1. GaBaO2 in R-3m, neutral O vacancy, O-rich: ML-r2SCAN formation energy 4.25 eV
2. Cu3NbTe3S in R3m, no. 160, neutral tellurium monovacancy (VTe), Te-rich chemical potentials: ML-r2SCAN+rVV10 formation energy 3.68 eV
3. MgPtF6 in R-3, no. 148, neutral fluorine monovacancy (VF), F-rich chemical potentials: ML-r2SCAN+U formation energy 3.81 eV
4. CoNi2 in C2/m, no. 12, neutral nickel monovacancy (VNi), Ni-rich chemical potentials: ML-r2SCAN formation energy 1.58 eV
5. Ba12Y4S19 in C2/m, no. 12, neutral sulfur monovacancy (VS), S-rich chemical potentials: ML-r2SCAN formation energy 1.08 eV
6. Sr2Zn2Al in C2/m, no. 12, neutral aluminum monovacancy (VAl), Al-rich chemical potentials: ML-r2SCAN formation energy 1.18 eV
7. CoCrTe6 in R-3, neutral Te vacancy, Te-rich: ML-r2SCAN+rVV10 formation energy 1.06 eV
8. CuPt2As6 in P-31m, neutral As vacancy, As-rich: ML-r2SCAN+D4 formation energy 1.44 eV
9. SrRu2Si2 in I4/mmm, neutral Sr vacancy, Sr-rich: ML-r2SCAN formation energy 4.16 eV
10. Pb2La2O7 in Pm, neutral O vacancy, O-rich: ML-r2SCAN formation energy 1.48 eV
11. ZnInSbSe in P1, no. 1, neutral selenium monovacancy (VSe), Se-rich chemical potentials: ML-r2SCAN formation energy 3.07 eV
12. La3YGe6PtRh2S2 in P3m1, no. 156, neutral lanthanum monovacancy (VLa), La-rich chemical potentials: ML-r2SCAN formation energy 5.14 eV
13. TiV2Zn3S8O2 in P-1, no. 2, neutral sulfur monovacancy (v_S), S-rich chemical potentials: ML-r2SCAN formation energy 1.35 eV
14. Cu4Hf4Si2S5 in P-3m1, no. 164, neutral sulfur monovacancy (VS), S-rich chemical potentials: ML-r2SCAN formation energy 3.52 eV
15. Ca6Al2RuO10 in C222_1, no. 20, neutral oxygen monovacancy (VO), O-rich chemical potentials: ML-r2SCAN formation energy 5.41 eV
16. LaYZr5N5 in P-6m2, neutral N vacancy, N-rich: ML-r2SCAN formation energy 4.00 eV